Predictions of a model fitted to DFT for known or invented materials (not simulated directly).

With an ML model of the study of adsorption in HSE06 (starting from r2SCAN's structures), we obtain for the (110) surface of NiSc2O4 [Fd-3m] a ΔE_ads(OH) at the HSE06 level of -0.01 eV. Calculations on the Nd₄Pd₃AgAs₄ (210) surface [Pm] with ML-r²SCAN yield a r²SCAN adsorption energy of CH₃ of 0.45 eV. Calculations on the In₅Ir₁₉Co₁₂ (101̄0) surface [P6̄2m] with ML-RPBE yield a ΔE_HCOO* (RPBE) of -1.04 eV. Calculations on the ZrRh₂ (114) surface [Immm] with ML-RPBE yield a C adsorption energy (RPBE) of 1.70 eV. Calculations on the Sb₃Au₂Cd₃ (112̄1) surface [P6̄2m] with an ML model of the study of adsorption in HSE06+D4 (starting from r2SCAN+rVV10's structures) yield a sulfur adsorption energy E_ads at the HSE06-D4 level of -0.36 eV. With an ML model of the study of adsorption in HSE06 (starting from r2SCAN+rVV10's structures), we obtain for the CuPbAsTe (112) surface [I2₁2₁2₁] a C adsorption energy (HSE06) of 4.09 eV. Calculations on the (10-10) surface of YCo2In3 [P6/mmm] with an ML model of the study of adsorption in HSE06 (starting from r2SCAN's structures) yield a S adsorption energy (HSE06) of -2.33 eV. Calculations on the Ge₅CdS (104) surface [P4/mmm] with ML-RPBE yield a ΔE_CO* (RPBE) of -0.25 eV. Calculations on the Cu₂MgSnTe₄ (001) surface [I4̄2m] with ML-RPBE yield a N adsorption energy (RPBE) of 2.01 eV. Calculations on the PtIr₁₅Al₄ (115) surface [P4/mmm] with ML-RPBE yield a N adsorption energy (RPBE) of -0.41 eV. With an ML model of the study of adsorption in HSE06 (starting from r2SCAN's structures), we obtain for the BaRu₂B₂ (101) surface [Fddd] a H adsorption energy (HSE06) of -0.92 eV. Calculations on the Pr₄Al₈Ni₅Pd₁₅ (001) surface [P1̄] with ML-r²SCAN yield a DFT-r2SCAN adsorption energy of atomic fluorine of -2.06 eV.